Surrogate-model predictions for real and hypothetical materials (not first-principles results):

[ML-r²SCAN] RbIn4O6F (C2): effective mass of electrons = 0.30 m_e
[ML-r2SCAN+U] BiCrO4 (I4): effective mass of electrons = 2.8 m_e
[ML-r2SCAN+rVV10] lanthanum yttrium lutetium telluride (La3Y2Lu5Te15) (Pnma): effective mass of electrons = 0.59 m_e
[ML-r²SCAN] barium closo-dodecaborate (P31c): effective mass of electrons = 0.97 m_e
[ML-r2SCAN+rVV10, without spin-orbit coupling, over all directions] barium tin telluride (Ba3SnTe5) (Pn-3): effective mass of electrons = 0.91 m_e
[ML-r2SCAN+rVV10] Li2WSe4 (I-4): effective mass of electrons = 1.16 m_e
[ML-r2SCAN+rVV10] KAsS2 (R-3): effective mass of electrons = 1.44 m_e
[ML-r2SCAN+rVV10] C4H8BF4RbO (P21/c): effective mass of electrons = 1.25 m_e
[ML-r2SCAN+rVV10] barium tetrathiophosphate (P2_1/c): effective mass of electrons = 0.77 m_e
[ML-r2SCAN+U] barium aluminum vanadium oxide (Ba24AlV7O40) (I4/mcm): effective mass of electrons = 6.8 m_e
[ML-r2SCAN+U+rVV10] zinc cobalt manganese oxide (ZnCo5MnO12) (P321): effective mass of electrons = 7.1 m_e
[ML-r²SCAN] Ga2SiN3 (P2_1/c): effective mass of electrons = 0.61 m_e
[ML-r2SCAN+rVV10] LaS2Cl2 (C2/m): effective mass of electrons = 4.0 m_e
[ML-r²SCAN] Ba2Ni(HAsO4)2(H2AsO4)2 (P21/c): effective mass of electrons = 0.53 m_e
[ML-r²SCAN] K5V10O27F (Pm): effective mass of electrons = 4.1 m_e
[ML-r2SCAN+rVV10] KAgUSe3 (Cmcm): effective mass of electrons = 4.2 m_e